Approximate values: calculated results with some random noise added.

For substitutional Sc on the Al or Ga site at the Al0.25Ga0.75As/GaAs(001) heterointerface (1.56×10¹⁴ cm⁻²), we find the approximate DFT-r2SCAN change in the band offsets of Al0.25Ga0.75As relative to GaAs to be 0.01 eV.
For the E_m (3D) for B migration by the interstitial mechanism in Mo (Im-3m, bcc), the approximate DFT-r2SCAN value is about 0.9 eV.
Within the approximate DFT-r2SCAN approximation, the ΔE for solute transfer (bulk InP → bulk In0.5Al0.5As) for substitutional Se on the As or P site at the In0.5Al0.5As/InP(001) heterointerface (1.43×10¹⁴ cm⁻²) takes the value 0.1 eV.
Modelling cubic GaSb(100) grown on tetragonal SnO(001) with approximate r2SCAN+rVV10 with HSE06 band edges, one finds that the electron barrier from SnO into GaSb is 0.8 eV.
For a system consisting of Fm-3m Pt(100) on F-43m BN(110) (remark: this method failed a lab check: a barrier's change between two metals on one substrate), the approximate r2SCAN+rVV10 with HSE06 band edges electron injection barrier is 3.1 eV.
Note on C_O–C_O in sapphire (alumina) (remark: a level of C_O–C_O may be missing): double acceptor level (-/2-) above E_v with approximate PBE0 is 5.50 eV.
The approximate DFT-r2SCAN solute-vacancy binding energy (positive when binding is favorable) for the In–vacancy pair moving on the Ta sublattice in bcc tantalum is 0.2 eV.
Q: What is the approximate HSE06 with spin–orbit coupling electron barrier from Si0.75Ge0.25 into Si0.96875Sn0.03125 for the SiGe (Ge content 25%)–SiSn (Sn content 3.125%) heterointerface grown on Si0.75Ge0.25(001)? A: about 0.0 eV.
For La_Hf–Si_Hf in o-hafnium oxide (Pca21, no. 29) (remark: the host may rearrange around La_Hf–Si_Hf(+1); the host may rearrange around La_Hf–Si_Hf(+2)), the double donor level (2+/+) below E_c at the approximate DFT-HSE06 level of theory is about 5.97 eV.
Evaluating the hole injection barrier for I4/mmm Gd2BiO2(101) on Pmc21 AlGaN2(100) [wurtzite (11-20)] (remark: this method failed a lab check: a barrier's change between two metals on one substrate; 4f levels left out) with approximate r2SCAN+rVV10 with HSE06 band edges gives 3.3 eV.
According to approximate DFT-r2SCAN, the formation energy ΔE_f per vacancy for the Zr–vacancy pair moving on the Mo sublattice in bcc molybdenum equals about 3.02 eV.
Approximate r2SCAN with HSE06 band edges electron injection barrier for ErSi deposited on 3C-SiC(110) (remark: this method failed its lab check; 4f levels left out): about 0.72 eV.
Question: For monolayer SrFI stacked on monolayer Bi2Te3 (remark: this method failed a lab check: barrier for holes), what is the hole barrier from Bi2Te3 into SrFI in approximate r2SCAN+rVV10 with HSE06 band edges? Answer: 1.40 eV.
